Estimated by a model fitted to DFT

## cubic indium oxide (110) with a cubic Nb₃Au (110) overlayer
surrogate r²SCAN+rVV10 results
remark: this method failed a lab check: work of separation
work of separation (WoS): 3.8 J m⁻²

## cubic PmPo (100) with a hexagonal Nb₂AlC (101̄0) overlayer
surrogate r²SCAN+rVV10 results
work of separation (WoS): 1.5 J m⁻²

## orthorhombic Fe₃Al₂Si₄ (010) with a tetragonal chromium dioxide (110) overlayer
surrogate r²SCAN+rVV10 results
work of separation (WoS): 2.9 J m⁻²

## cubic potassium bromide (100) with an orthorhombic Nb₅B₆ (010) overlayer
surrogate r²SCAN+rVV10 results
remark: this method failed a lab check: work of separation
work of separation (WoS): 0.5 J m⁻²

## Fm-3m Rb2O(111) on P63/mmc InSe(0001)
surrogate r²SCAN+rVV10 results
work of separation (WoS): 0.3 J m⁻²

## Immm RbO(001) on R-3c PrAlO3(11-20)
surrogate r²SCAN+rVV10 results
work of separation (WoS): 0.2 J m⁻²

## cubic calcium fluoride (111) with a trigonal discandium carbide (101̄0) overlayer
surrogate r²SCAN+rVV10 results
remark: this method failed a lab check: work of separation
work of separation (WoS): 1 J m⁻²

## P-3m1 Ti2O(10-10) on Fm-3m NaBr(100)
surrogate r²SCAN+rVV10 results
remark: this method failed a lab check: work of separation
work of separation (WoS): 0.7 J m⁻²